Predictions of a model fitted to DFT (not calculations):

ML-DFT-r2SCAN gives crystalline ReZr deposited on Al2O3, with 4.5 O/nm² at the interface (remark: a learned potential made the glass; this method failed a lab check) an effective workfunction Φ_eff of 3.6 eV. ML-r2SCAN+rVV10 gives a bilayer of TaRhS4 (remark: this method failed a lab check) a work of separation of 0.33 J/m2. ML-r2SCAN+rVV10 predicts that P63/mmc Cr2AlC(0001) on Pnnm RuAs2(010) (remark: this method failed a lab check) has a work of separation of 3.5 J/m2. ML-DFT-r2SCAN gives a ScRh3/Ge(110) stack an interfacial energy of -0.5 J/m2. ML-r2SCAN+rVV10 predicts that amorphous Ge44Zn45Co11 oxide (remark: a learned potential made the glass) has a density of 4.9 g cm⁻³. ML-DFT-r2SCAN predicts that the (102) surface plane of Mn2SiBi3O (I2_12_12_1) has a surface formation energy of 0.3 J/m2. ML-r2SCAN+rVV10 predicts that amorphous silicon-arsenic-tellurium (45 at.% Si, 35 at.% As and 20 at.% Te) (remark: a learned potential made the glass) has a formation energy of 0.1 eV per atom. ML-DFT-r2SCAN predicts that a-(Pb0.71Zn0.29)O (remark: a learned potential made the glass) has a static relative permittivity of 18.